Li$_{2}$Hf$_{5}$Ag$_{5}$As$_{4}$Se$_{4}$ (P2$_{1}$/m) / ML-r2SCAN / plasma frequency ω$_{p}$: 2.7 eV
Mg$_{8}$Zr$_{2}$Ge (magnesium zirconium germanide) (P4/mmm) / ML-r2SCAN / plasma frequency ω$_{p}$: 3.5 eV
Al$_{10}$Zn$_{2}$Co$_{3}$Ge$_{5}$Au (P4/nmm) / ML-r2SCAN / plasma frequency ω$_{p}$: 3.8 eV
Cu$_{2}$IrZnC (copper iridium zinc carbide) (P4/mmm) / ML-r2SCAN / plasma frequency ω$_{p}$: 4.9 eV
NiRhTeO$_{6}$ (P-31c) / ML-r2SCAN / plasma frequency ω$_{p}$: 1.1 eV
V$_{3}$Mo$_{3}$Si$_{4}$ (vanadium molybdenum silicide) (Amm2) / ML-r2SCAN / plasma frequency ω$_{p}$: 2.3 eV
HfWSn intermetallic (I4mm) / ML-r2SCAN / plasma frequency ω$_{p}$: 2.6 eV
Eu$_{6}$Sn$_{13}$Cd$_{4}$ intermetallic (R3m) / ML-r2SCAN / plasma frequency ω$_{p}$: 1.6 eV
Hf$_{2}$SnC (hafnium tin carbide) (P6$_{3}$/mmc) / ML-r²SCAN+rVV10, from the Fermi surface / direction-averaged plasma frequency: 5.3 eV
La$_{2}$Pt$_{3}$GaSn$_{4}$ intermetallic (P-4m2) / ML-r2SCAN / plasma frequency ω$_{p}$: 4.2 eV
LiSc$_{15}$Al$_{7}$FeTe$_{10}$ (P-3) / ML-r2SCAN / plasma frequency ω$_{p}$: 1.5 eV
BaHfAg$_{2}$Ga intermetallic (Imm2) / ML-r2SCAN / plasma frequency ω$_{p}$: 3.0 eV
ZnRu$_{2}$O$_{5}$ (zinc ruthenium oxide) (Imm2) / ML-r2SCAN / plasma frequency ω$_{p}$: 2.0 eV
Y$_{3}$AsC (Pm-3m) / ML-r2SCAN / plasma frequency ω$_{p}$: 4.0 eV
Y2Cu3Nd5 (Ibam) / ML-r2SCAN / plasma frequency ω$_{p}$: 2.0 eV
Ca$_{3}$LaGa$_{4}$ intermetallic (P4/mmm) / ML-r2SCAN / plasma frequency ω$_{p}$: 4.8 eV
IrPd$_{2}$Cu$_{9}$ intermetallic (P4/mmm) / ML-r2SCAN / plasma frequency ω$_{p}$: 5.2 eV
Ba$_{2}$Ir$_{3}$O$_{10}$ (barium iridium oxide) (C2/m) / ML-r2SCAN / plasma frequency ω$_{p}$: 1.0 eV
FeRh$_{3}$Ir intermetallic (P2$_{1}$/m) / ML-r2SCAN / plasma frequency ω$_{p}$: 3.1 eV
Ba$_{6}$Sr$_{3}$Ca$_{2}$ intermetallic (C2/m) / ML-r2SCAN / plasma frequency ω$_{p}$: 1.3 eV
Ni$_{5}$Ag$_{6}$ intermetallic (C2/m) / ML-r2SCAN / plasma frequency ω$_{p}$: 4.7 eV
LaMg3Ir2 (C2/m) / ML-r2SCAN / plasma frequency ω$_{p}$: 3.0 eV
Y$_{3}$RhPt$_{2}$ZnIn$_{2}$ (Amm2) / ML-r2SCAN / plasma frequency ω$_{p}$: 3.6 eV
YRh$_{2}$P$_{4}$ (yttrium rhodium phosphide) (I4/mmm) / ML-r2SCAN / plasma frequency ω$_{p}$: 3.7 eV
V$_{2}$Mo$_{4}$Ga$_{3}$C$_{3}$ (vanadium molybdenum gallium carbide) (C2/c) / ML-r2SCAN / plasma frequency ω$_{p}$: 3.5 eV
Ga$_{6}$Zn$_{5}$N (gallium zinc nitride) (Cmmm) / ML-r2SCAN / plasma frequency ω$_{p}$: 6.3 eV
Hf$_{2}$Ti$_{2}$Al$_{4}$Pd$_{3}$ intermetallic (P4/mbm) / ML-r2SCAN / plasma frequency ω$_{p}$: 2.3 eV
YPdAs$_{2}$ (yttrium palladium arsenide) (Pnma) / ML-r2SCAN / plasma frequency ω$_{p}$: 3.1 eV
Ca$_{2}$Si$_{3}$Sc$_{2}$ (Cmmm) / ML-r2SCAN / plasma frequency ω$_{p}$: 2.4 eV
SmCu2Si (Pnma) / ML-r2SCAN / plasma frequency ω$_{p}$: 2.9 eV
La$_{6}$Ag$_{3}$Rh intermetallic (P2$_{1}$/m) / ML-r2SCAN / plasma frequency ω$_{p}$: 1.7 eV
Ti6Fe5In2 (I4/mmm) / ML-r2SCAN / plasma frequency ω$_{p}$: 2.9 eV